Estimates for ideal, clean interfaces

cubic LaPd3(100)/tetragonal Ta2B(001); surrogate r2SCAN+rVV10; ideal work of separation (W_sep) 4.87 J/m²
cubic ZnTe(100)/tetragonal MgSiAs2(101); surrogate r2SCAN+rVV10; ideal work of separation (W_sep) 1.06 J/m²
Cmmm Nb5B6(010) on Im-3m Mo(111); surrogate r2SCAN+rVV10; ideal work of separation (W_sep) 4.75 J/m²
Re(0001) on Nb2O5(111) (B-type pentoxide structure); surrogate r2SCAN+rVV10 (remark: this method failed a lab check: a work of adhesion's change between two substrates); separation work 1.61 J/m²
cubic ZrC(100)/cubic CuI(110); surrogate r2SCAN+rVV10 (remark: this method failed a lab check: work of separation); ideal work of separation (W_sep) 0.97 J/m²
body-centered cubic Mo(111)/rhombohedral RbYS2(10-11); surrogate r2SCAN+rVV10 (remark: this method failed a lab check: work of separation); ideal work of separation (W_sep) 1.1 J/m²
P-1 Mg2V2O7(010) on R-3c LaAlO3(10-14); surrogate r2SCAN+rVV10; ideal work of separation (W_sep) 1.37 J/m²
hexagonal Ho(0001)/orthorhombic CuSbS2(001); surrogate r2SCAN+rVV10 (remark: this method failed a lab check: work of separation); ideal work of separation (W_sep) 3.37 J/m²
Amm2 BaTiO3(100) on Fd-3m ZnAl2O4(100); surrogate r2SCAN+rVV10; ideal work of separation (W_sep) 2.4 J/m²
tetragonal YSi2(001)/tetragonal Sr2ZnN2(001); surrogate r2SCAN+rVV10 (remark: this method failed a lab check: work of separation); ideal work of separation (W_sep) 1.83 J/m²
tetragonal SrGa4(112)/full-Heusler Co2FeGa(100); surrogate r2SCAN+rVV10; ideal work of separation (W_sep) 2.86 J/m²
face-centered cubic Rh(100)/defect chalcopyrite ZnIn2Se4(100); surrogate r2SCAN+rVV10 (remark: this method failed a lab check: work of separation); ideal work of separation (W_sep) 1.91 J/m²